Machine-learning estimates for known or invented materials (not calculations)

According to ML-r²SCAN, orthorhombic calcium silver silicide CaAgSi2 (space group Pnma, orthorhombic) has a shear modulus of 44.4 GPa.
At the ML-r²SCAN level, rhombohedral As1 Po3 Sb3 Te3 (space group R3m, rhombohedral) shows an electronic permittivity by r2SCAN of 31.7.
At the ML-r²SCAN level, orthorhombic strontium beryllium zirconium nitride SrBeZr2N4 (space group Cmcm, orthorhombic) shows an estimated band gap of 0.97 eV.
According to ML-r²SCAN+rVV10, melt-quenched amorphous phosphorus-tellurium-selenium (8 at.% P, 8 at.% Te and 84 at.% Se) (remark: a learned potential made the glass) has a Young's modulus of 12.9 GPa.
According to ML-r²SCAN, Mg4CdIn12 (space group Im-3m) has a plasma frequency of 6.84 eV.
According to ML-HSE06 with spin-orbit coupling where it matters, over all directions, tetragonal Al2 Ge1 P4 Zn1 (space group I-42m, tetragonal) has a mean electron effective mass of 0.40 electron masses.
According to ML-r²SCAN+rVV10, the (10-17) surface of AlOF (space group R-3m) has a surface energy of 0.77 J/m².
At the ML-r²SCAN+rVV10 with HSE06 band edges level, a film of BaO(100) [Fm-3m] on CaSO4(100) [Cmcm] shows a valence offset (film less substrate) of 3.95 eV.
At the ML-r²SCAN level, the (331) surface of Cu4Si3I15Br (space group C2) (from the bulk band edges) shows an ionization potential of 5.74 eV.
According to ML-r²SCAN, Sc6Au3Zn (space group P21/m) has an estimated band gap of 0.00 eV.
According to ML-r²SCAN+rVV10, melt-quenched amorphous Ga17Ti14Zn4.9Te1.9O62.2 (remark: a learned potential made the glass) has a Young's modulus of 102 GPa.
At the ML-r²SCAN level, a neutral O vacancy (VO) in tetragonal ordered Hf0.5Ti0.5O2 (space group I41/amd, tetragonal) (O-rich regime) shows a formation energy of 6.16 eV.
At the ML-r²SCAN level, the (10-10) surface of SrGa12O19 (space group P63mc) shows an ionization potential of 5.68 eV.
At the ML-r²SCAN+rVV10 level, melt-quenched amorphous Hf17Y10.7Si4.2Ta2.8O65.3 (remark: a learned potential made the glass) shows a formation energy of -3.64 eV/atom.
According to ML-r²SCAN+rVV10 with HSE06 band edges, Im-3m Ta(110) on C2/c Lu2SiO5(11-1) (remark: this method failed a lab check) has an electron barrier of 1.82 eV.
According to ML-r²SCAN, crystalline Ti3MoC4 on amorphous HfSiO4 (remark: a learned potential made the glass; this method failed a lab check) has an effective work function of 4.54 eV.